compound & symmetry & system & functional & result \\
\hline
Sr$_7$Sn$_6$AsRh$_2$Au & C2/m & V$_{\mathrm{Sn}}^{0}$, Sn-rich limit & ML-r²SCAN & energy of formation 1.77 eV \\
Be2InSi2N5 & Pna21 & - & ML-HSE06 & estimated E$_g$ 4.76 eV \\